Compound & Space group & Method & Coefficient α of the SOC-induced valence-band spin splitting [eV Å] \\
\hline
C7H4NaNO2S2 & P21/c & ML-r2SCAN+SOC & 0.0000 \\
CuFr$_2$H$_3$ & C2/c & ML-r2SCAN+SOC & 0.0000 \\
Cd$_2$GeSe$_4$ & I$\bar{4}$ & ML-r2SCAN+SOC & 0.0892 \\
NaInSe2 & R-3m & ML-r2SCAN+SOC & 0.0000 \\
BiN$_3$O$_9$ & P2$_1$/c & ML-r2SCAN+SOC & 0.0000 \\
Se$_8$H$_{10}$As$_3$ & P$\bar{1}$ & ML-r2SCAN+SOC & 0.0000 \\
CaNa$_2$Te$_2$ & Ibam & ML-r2SCAN+SOC & 0.0000 \\
Al$_5$DyLa$_2$O$_{12}$ & P2$_1$ & ML-r2SCAN+SOC & 0.1031 \\
lithium gallium selenide & P$\bar{4}$m2 & ML-r2SCAN+SOC & 0.1018 \\
Cu2VI4 & P-42m & ML-r2SCAN+SOC & 0.0956 \\
TlCa2TaO6 & P21/c & ML-r2SCAN+SOC & 0.0000 \\
Rb$_6$Mg$_3$Ge$_3$Ru$_2$Pb$_3$O$_{19}$ & Pmmn & ML-r2SCAN+SOC & 0.0000 \\
PbK$_2$Te$_2$ & P2$_1$/c & ML-r2SCAN+SOC & 0.0000 \\
TaMg$_2$AcN$_4$ & Pmn2$_1$ & ML-r2SCAN+SOC & 0.1832 \\
Bi$_3$Cu$_2$Ga$_3$TiSe$_{12}$ & Ama2 & ML-r2SCAN+SOC & 0.1953 \\
CsTl2NaF6 & R-3 & ML-r2SCAN+SOC & 0.0000 \\